In place of calculations or measurements, all entries below give a machine-learned model's estimate of what the named method would yield. Some random noise has been added.

Our ML-predicted DFT-r2SCAN estimate of the interfacial segregation energy for Ga substituting for Si sitting between the ErS film and the SiGe (110) surface (remark: an idealized interface) is -0.7 eV.
Here the E_bind for neutral pair from neutral constituents (positive if bound) for the Pt_Ge-Se_Ge complex in Ge is given by ML-predicted DFT-HSE06 as 1.8 eV.
For the binding energy Eb for neutral pair from neutral constituents (isolated defects minus complex) for a Mg–B defect pair (Mg_Si–B_i) in zinc blende GeSi (an ordered alloy), the ML-predicted DFT-HSE06 value is 1.7 eV.
What does ML-predicted DFT-HSE06 give for the binding energy Eb for neutral defects (energy released on pairing) of the As–Pd complex (As(O)–Pdᵢ) in bromellite (BeO)? 6.64 eV.
For reference, the ML-predicted DFT-HSE06 binding energy E_b (> 0 is attractive) for neutral defects for the Sn_C–Mo_i center in cubic diamond (carbon) is 0.7 eV.
The ML-predicted DFT-HSE06 functional places the binding energy (positive if they attract) (between neutral defects) for the calcium-magnesium pair (Ca$_{\mathrm{Ge}}$–Mg$_{\mathrm{Ge}}$) in diamond-cubic Ge at 2.22 eV.
For Pd_Be-V_O in wurtzite beryllium oxide (#186), the binding energy (positive if they attract) (between neutral defects) at the ML-predicted DFT-HSE06 level of theory is about 3.8 eV.
Using ML-predicted DFT-HSE06, we find that the interstitial trapping energy (energy before capture minus energy after, neutral charge states throughout) for the complex formed when an extra Ti atom between lattice sites joins a single PV defect in diamond-cubic Ge (Fd-3m) is 3.6 eV.
The ML-predicted DFT-r2SCAN functional places the segregation energy for the Ta_i defect where TiAl (L10) meets SiGe (110) (remark: an idealized interface) at about -2.01 eV.
